Estimates from a network trained on simulations for possibly hypothetical materials.

ML-r2SCAN+U run on Mn₃CaBa₂F₁₂ (P321, #150) (remark: without LO-TO splitting) finished: ω_max(Γ) = 452 cm⁻¹
ML-r2SCAN meta-GGA run on a-Al₂O₃-TiO₂-HfO₂ (32.5 mol% Al₂O₃ and 26.5 mol% HfO₂, balance TiO₂) (remark: a learned potential made the glass) finished: total dielectric constant (electronic + ionic) = 15.9
ML-r2SCAN meta-GGA run on Ca₂Sr₇Ba₃ (Cmmm, #65), Sr and Ba on each other's sites, charge: 0 finished: formation energy of a close antisite pair = -0.15 eV
ML-r2SCAN+U run on Al₄Ni₂Si₅O₁₈ (Cccm, #66) finished: me* = 24.3 m_0